Estimated by a model fitted to DFT

| Formula | Method | Remark | Interface separation energy [J m⁻²] |
|---|---|---|---|
| NbP (103)/Si (111) | surrogate r²SCAN+rVV10 | this method failed a lab check: work of separation | 2.2 |
| TiN (100)/SrSn (010) | surrogate r²SCAN+rVV10 | - | 0.7 |